Approximate values from a learned model for real and hypothetical materials.

When NbPd4Ag2 (space group I4/mmm) is calculated with ML-r2SCAN, the R(650 nm) is 59.3 %.